Estimates, from a fitted model

Columns: ML-estimated energy gap [eV]; ML-estimated modulus of rigidity [GPa]; ML-estimated Young's modulus [GPa]
Hf(SnS2)2: 1.21 19.7 47.3
TlH2(IO3)3: 3.76 13.5 35.3
Tl2Cd3Te4: 1.30 12.6 32.9
Ni0.95Co0.05PS3: 1.60 21.5 54
Cs5As5Se12: 1.71 6.3 16.4
Na2Si2Hg2.97Cd0.03Se8: 2.27 11.6 30.4
CeCs2AgI6: 2.56 6.4 16.9
Er4TiSe3.95S0.05O4: 0.30 38.8 99
K2RbScF6: 9.57 18.1 45.6
SrReH9: 3.73 17.9 44.5
BaCa2Sb2: 1.74 18.7 46.4
Y1.99Nd0.01O2S: 4.72 68 173
Li3VSe4: 1.77 5.8 14.8
RbCd4In5Se12: 1.70 13.3 35.0
Gd2ZrN2Cl4: 2.96 24.6 62
AsSBr: 2.40 9.3 22.7